Machine-learning estimates, not calculations

Task: estimate the estimated HSE06 result for substitutional Sr on the Ga sublattice beside a F atom occupying an As site in zinc-blende GaAs.
Answer: complex binding energy, F_As(+2) + Sr_Ga(-1) → F_As–Sr_Ga(+1) 2.01 eV

Task: estimate the estimated HSE06 result for the Na_Sc-Zr_Sc complex in C-type Sc2O3 (remark: shallow levels aren't counted).
Answer: +1/-1 ionization level above the VBM 0.84 eV

Task: estimate the ML-estimated r2SCAN result for the +3 state of B(i) in In0.5Ga0.5As, with In and Ga in alternate (001) planes (the real alloy is mostly random).
Answer: migration barrier 1.16 eV

Task: estimate the ML-HSE06 result for Li on the Si sublattice as a nearest neighbour of Sn occupying one Si site in quartz (SiO2) in P3221.
Answer: binding energy (positive if they attract) (Li_Si(-2) + Sn_Si(0) → Li_Si–Sn_Si(-2)) 0.55 eV

Q: What does surrogate r2SCAN give for As_F + V_F complex [-1] in fluorite CaF2?
A: The migration barrier is 2.25 eV.

Q: What does ML-estimated HSE06 give for C occupying one O site next to Na substituting for In in bixbyite In2O3 (remark: shallow levels aren't counted)?
A: The +4/+2 charge-state transition energy above the VBM is 1.85 eV.

Q: What does ML-estimated r2SCAN give for Mo in interstitial configuration [+2] in ZnO (wurtzite)?
A: The diffusion barrier is 1.02 eV.

Task: estimate the ML-HSE06 result for the Ba_Al-In_Al pair in wurtzite AlN.
Answer: pair binding energy (Ba_Al(-1) + In_Al(0) → Ba_Al–In_Al(-1)) -0.07 eV

Task: estimate the ML-predicted HSE06 result for a complex of substitutional carbon on the nitrogen sublattice and substitutional rhenium on the silicon sublattice in β-Si3N4.
Answer: neutral complex dissociation energy 2.26 eV

Q: What does surrogate HSE06 give for the Ag_Ge-F_i pair in diamond-cubic Ge in Fd-3m?
A: The complex binding energy, Ag_Ge(0) + F_i(+1) → Ag_Ge–F_i(+1) is 0.62 eV.

Task: estimate the ML-HSE06 result for the Sc_Hf-Se_O pair in monoclinic HfO2 in P21/c (remark: shallow levels aren't counted).
Answer: ε(+7/+5) referenced to the valence band edge 0.45 eV

Q: What does ML-HSE06 give for the B_C-Pt_Si complex in β-SiC?
A: The binding energy (positive if they attract) (B_C(-1) + Pt_Si(-1) → B_C–Pt_Si(-2)) is -0.07 eV.

Task: estimate the surrogate HSE06 result for the 1NN complex of the Au-on-Si substitution with the Au-on-Si substitution in diamond cubic Si in Fd-3m (remark: shallow levels aren't counted).
Answer: thermodynamic charge transition level (-1/-2) from the valence band 0.98 eV

Task: estimate the ML-predicted HSE06 result for a complex of substitutional Ca on the Ga sublattice and Sn on the Ga site in β-Ga2O3 (remark: shallow levels aren't counted).
Answer: +1/0 ionization level above the VBM 0.48 eV

Q: What does ML-predicted HSE06 give for Ag at a site normally held by Ti directly beside the Ni_i defect in anatase TiO2?
A: The binding energy with pair and constituents neutral is 3.69 eV.

Task: estimate the estimated r2SCAN result for S atom at an interstitial site, q = +1 in SiGe, ordered as zinc blende (the real alloy is random).
Answer: kinetic barrier to long-range diffusion 1.39 eV

Q: What does ML-predicted DFT (r2SCAN) give for vanadium migration by the interstitial mechanism in WSe2 in P63/mmc (bulk 2H, charge +2)?
A: The migration barrier is 1.43 eV.

Q: What does surrogate HSE06 give for the 1NN complex of a single F interstitial with the P_O substitutional defect in hexagonal La2O3 in P-3m1 (remark: shallow levels aren't counted)?
A: The transition level for +2/0 relative to the VBM is 2.59 eV.

Q: What does ML-estimated HSE06 give for interstitially diffusing Co carrying total charge +3 in GaN in P63mc (wurtzite)?
A: The energy barrier for diffusion (excluding formation) is 2.07 eV.

Task: estimate the ML-r2SCAN result for Fe on the Ag site paired with a Ag vacancy in Ag in Fm-3m (fcc).
Answer: kinetic barrier to long-range diffusion 0.59 eV

Task: estimate the estimated HSE06 result for a single Sn atom replacing In immediately neighbouring Nb substituting for In in zinc-blende InP.
Answer: binding energy (positive if they attract) (Fermi level at mid-gap) -0.35 eV

Q: What does estimated HSE06 give for interstitial N diffusion in GeO2 in P42/mnm (rutile, charge +2)?
A: The activation energy for migration is 1.38 eV.

Q: What does ML-HSE06 give for the nearest-neighbour configuration of Zn on the Ga sublattice and the Se-on-O substitution in crystalline InGaZnO4, with Ga and Zn ordered in rows (remark: shallow levels aren't counted)?
A: The location of ε(0/-1) above the valence band edge is 1.54 eV.

Q: What does ML-HSE06 give for a single Sr atom replacing Zr as a nearest neighbour of the K interstitial in monoclinic ZrO2?
A: The binding energy (positive if they attract) (Fermi level at the host's own trapped hole's level) is 0.07 eV.